formula; functional; remark; electron barrier [eV]
P-6m2 WC(10-10)/P63/mmc WSe2(0001) Schottky contact; ML-r2SCAN+rVV10 with HSE06 band edges; this method failed a lab check; 1.30